Estimates, from a fitted model

For each compound: ML-estimated direct gap [eV]; ML-estimated modulus of elasticity [gigapascals]; ML-estimated Debye temperature [kelvins]; ML-estimated bulk modulus [gigapascals]
Cs2AgBiBr3.32I2.68 = 2.3 22.1 126 21.3
SrLi2H20B4N4 = 6.3 29.2 403 19.0
Ru0.95Ni0.05S1.92 = 1.6 297 533 186
tetragonal Ag2InYbTe4 (I-4, tetragonal) = 0.79 38.4 147 36.7
SrI0.03Cl1.97 = 7.9 37.7 240 34.9
BiSeCl = 1.7 32.3 149 30.0
Li2GeS3 = 3.8 44.2 335 37.3
Sr3N2 = 1.5 69 292 61
RbP4N7 = 5.3 203 656 122
K2NiC2 (P-3m1) = 2.0 40.3 266 32.9
Mg0.96Co0.04O = 5.1 293 911 165
Ho3CoSe3Br3I2 = 1.8 33.7 153 26.1
NiYbN3 = 0.9 196 401 162
CrSiS3 = 2.2 61 337 40.4
AlBrS = 4.8 22.5 192 13.7
SrGeN2 = 4.0 129 402 115